Machine-learning estimates for materials that may not exist (not first-principles results):

1. C3H6KNO5 (I-4c2), at T = 300 K: ML-r²SCAN volumetric specific heat at constant volume 1.91 MJ/(m³ K)